Predictions of a model fitted to DFT (not calculations):

At the ML-r2SCAN+rVV10 with HSE06 band edges level, Fm-3m Al(100) on Imma SiB3(110) (remark: this method failed a lab check) shows an electron injection barrier of 0.78 eV.
At the ML-HSE06 level, ScBiSe [I4/mmm] shows an estimated band gap Eg of 0.00 eV.
According to ML-r2SCAN+D3, amorphous Ge0.46Si0.15Sb0.06Se0.33 (remark: a learned potential made the glass) has a per-atom formation energy of -0.05 eV/atom.
According to ML-r2SCAN with hybrid band edges, amorphous Nb0.9Hf0.1O2.45 on 4H-SiC (remark: a learned potential made the glass; this method failed a lab check) has an electron tunneling barrier of -0.17 eV.
At the ML-r2SCAN+rVV10 with HSE06 band edges level, P63/mmc Ti3AlC2(0001) on Ibam SiS2(010) (remark: this method failed a lab check) shows an electron injection barrier of 2.15 eV.
At the ML model of a learned potential level, amorphous SiSrScOxNy (Si:Sr:Sc = 68:21:11, O:N = 70:30) shows a density ρ of 3.16 g/cc.
According to ML-r2SCAN+rVV10, HgCd3O2F4 [Ibca] has an estimated band gap Eg of 0.88 eV.
According to ML-r2SCAN, amorphous Si90Hf10 oxide (remark: a learned potential made the glass) has a static relative permittivity εr of 4.46.